Machine-learning estimates (not calculations).

ML-r2SCAN+rVV10 with HSE06 band edges run on Rh(111) bonded to BeAl2O4(101) (olivine type) finished: n-SBH = 5.02 eV
ML-r2SCAN meta-GGA run on La-V-Ru compound LaV2Ru3 (P4/mmm) finished: ωp = 3.59 eV
ML-r2SCAN+U run on MnRa2N6O12 (R-3) finished: effective mass of holes = 4.8 m_e
ML-r2SCAN+rVV10 with HSE06 band edges run on orthorhombic Ba2ZnAs2(010) on orthorhombic Ca2Si(001) finished: valence-band offset (Ba2ZnAs2 minus Ca2Si) = -0.81 eV
ML-r2SCAN+rVV10 run on amorphous 89.7TiO2·8.1Sc2O3·2.2ZrO2 (remark: a learned potential made the glass) finished: ρ = 3.97 g/cm^3
ML-r2SCAN meta-GGA run on La4Si3Ge3PdAu (Cmc21) finished: shear elastic modulus = 43.5 GPa
an ML model of a dielectric-dependent hybrid + spin-orbit coupling run on β-AlGaO3/β-Al0.75Ga1.25O3 heterojunction, coherently strained to (001)-oriented β-AlIn0.5Ga0.5O3 (remark: this method failed a lab check) finished: conduction-band offset (β-Al0.75Ga1.25O3 minus β-AlGaO3) = -0.27 eV
ML-HSE06 + spin-orbit coupling run on Ge/Si0.375Ge0.5Sn0.125 heterojunction, coherently strained to (001)-oriented GaAs (remark: this method failed a lab check) finished: conduction-band offset (Si0.375Ge0.5Sn0.125 minus Ge) = -0.05 eV
ML-r2SCAN meta-GGA run on vanadium silicide V7Si3 (C2/m) finished: incompressibility = 203 GPa
ML-r2SCAN+rVV10 run on W11Ga6Te6S22(0001) surface (P-6), from the bulk band edges finished: ionisation energy = 4.94 eV
ML-r2SCAN meta-GGA run on Ti4SbN2S (P-6m2), neutral missing Ti atom (v_Ti), Ti-rich finished: defect formation energy = 1.58 eV
ML-HSE06 + spin-orbit coupling run on In0.625Al0.375Sb/In0.25Al0.75As0.8125Sb0.1875 heterojunction, coherently strained to (001)-oriented GaSb (remark: this method failed a lab check) finished: conduction-band offset (In0.25Al0.75As0.8125Sb0.1875 minus In0.625Al0.375Sb) = -0.26 eV
ML-r2SCAN with HSE06's shift run on a-P0.81La0.19O1.98N0.22 (remark: a learned potential made the glass; this method failed a lab check) finished: estimated Tauc gap = 6.27 eV
ML-r2SCAN meta-GGA run on V6RuGa (Pm-3) finished: ωp = 3.13 eV
ML-r2SCAN meta-GGA run on TiSr2SiO6 (P4/mmm) finished: me* = 0.81 m_e
ML-r2SCAN+rVV10 run on ordered RbI0.25Cl0.75 (Cmmm), paired Cl-on-I and I-on-Cl antisites, charge: 0 finished: site-exchange energy for two neighboring atoms = -0.14 eV